Machine-learning estimates, not calculations

Formula  Theory  Remark  Work of separation [J/m²]
orthorhombic Pd$_{3}$B(110)/tetragonal PdHg(101) interface  ML-r2SCAN+rVV10  -  2.66
Si-terminated W5Si3-type pentatungsten trisilicide (110) covered by rhodium(001)  ML-r2SCAN+rVV10  this method has passed no lab check, and failed one on pairs that react  4.9
hexagonal boron nitride (0001)/cubic lithium selenide (110) interface  ML-r2SCAN+rVV10  -  0.28
A15 Nb$_{3}$Au(100)/β-Co(100) interface  ML-r2SCAN+rVV10  -  4
rock salt-type sodium fluoride (001) covered by Al$_{3}$Sc(111)  ML-r2SCAN+rVV10  this method failed a lab check: a work of adhesion's change between two substrates  0.39
P42/nmc HfO2(101) on 4H SiC(0001)A  ML-r2SCAN+rVV10  -  2.36
trigonal tellurium(10$\bar{1}$0)/trigonal Mg$_{3}$Nb$_{6}$O$_{11}$(01$\bar{1}$2) interface  ML-r2SCAN+rVV10  -  1.47
face-centered cubic aluminum(111)/cubic indium arsenide (110) interface  ML-r2SCAN+rVV10  this method failed a lab check: work of separation  0.87
Hf(0001) on ZrO2(001) (baddeleyite structure)  ML-r2SCAN+rVV10  this method failed a lab check: a work of adhesion's change between two substrates  2.78
rhombohedral RbTmS$_{2}$(10$\bar{1}$1)/hexagonal manganese telluride (10$\bar{1}$2) interface  ML-r2SCAN+rVV10  -  0.53
tetragonal Ca$_{4}$As$_{2}$O(001)/cubic manganese sulfide (100) interface  ML-r2SCAN+rVV10  -  0.73
hexagonal Sc$_{5}$Ge$_{3}$(10$\bar{1}$1)/orthorhombic Ti$_{6}$Ge$_{5}$(011) interface  ML-r2SCAN+rVV10  -  3.21
cubic trivanadium silicide (100)/anti-K2NiF4-type Ca$_{4}$P$_{2}$O(001) interface  ML-r2SCAN+rVV10  this method failed a lab check: work of separation  2.25
tetragonal Mo$_{5}$Ge$_{3}$(100)/body-centered cubic tungsten(100) interface  ML-r2SCAN+rVV10  -  3.83
ε-GaSe(0001)/trigonal neodymium oxyselenide (01$\bar{1}$1) interface  ML-r2SCAN+rVV10  -  0.32
Fm-3m Pb(100) on Fm-3m DyH2(110)  ML-r2SCAN+rVV10  -  0.97
P3121 GeO2(10-11) on I4/mmm Rb2CaH4(001)  ML-r2SCAN+rVV10  -  1.21
orthorhombic strontium pyrotantalate (010)/monoclinic lanthanum tantalate (100) interface  ML-r2SCAN+rVV10  -  1.66
cubic Pd$_{3}$Sn(110)/cubic SrN$_{2}$O$_{6}$(110) interface  ML-r2SCAN+rVV10  this method failed a lab check: work of separation  0.57
Fm-3m Au(100) on Pnma Sb2Se3(101)  ML-r2SCAN+rVV10  this method failed a lab check: work of separation  0.87
cubic zinc gallate (111)/hexagonal sodium peroxide (0001) interface  ML-r2SCAN+rVV10  -  1.79
C11b TaNi$_{2}$(112)/tetragonal NaMgAs(001) interface  ML-r2SCAN+rVV10  this method failed a lab check: work of separation  2.11
Cmcm NiB(010) on Pnma FeB(110)  ML-r2SCAN+rVV10  -  2.9
tetragonal NbRu(110)/tetragonal titanium trialuminide (101) interface  ML-r2SCAN+rVV10  -  4.13
Fm-3m YH2(111) on P-3m1 ZrSe2(0001)  ML-r2SCAN+rVV10  this method failed a lab check: work of separation  1.69
tetragonal Hf$_{5}$Te$_{4}$(110)/rhombohedral RbHoO$_{2}$(0001) interface  ML-r2SCAN+rVV10  this method failed a lab check: work of separation  0.21
tetragonal VNi$_{3}$(101)/monoclinic yttrium niobate (010) interface  ML-r2SCAN+rVV10  this method failed a lab check: work of separation  1.81
cubic zirconia(111)/orthorhombic strontium metavanadate (100) interface  ML-r2SCAN+rVV10  -  0.5
orthorhombic strontium pyrotantalate (010)/cubic boron phosphide (110) interface  ML-r2SCAN+rVV10  -  0.39
germanium dioxide (101) (rutile type) covered by Al$_{3}$Sc(111)  ML-r2SCAN+rVV10  this method failed a lab check: a work of adhesion's change between two substrates  3.14
fcc copper(110)/hexagonal Nb$_{5}$N$_{6}$(10$\bar{1}$2) interface  ML-r2SCAN+rVV10  -  2.48
hexagonal molybdenum phosphide (10$\bar{1}$1)/cubic lead sulfide (111) interface  ML-r2SCAN+rVV10  this method failed a lab check: work of separation  1.02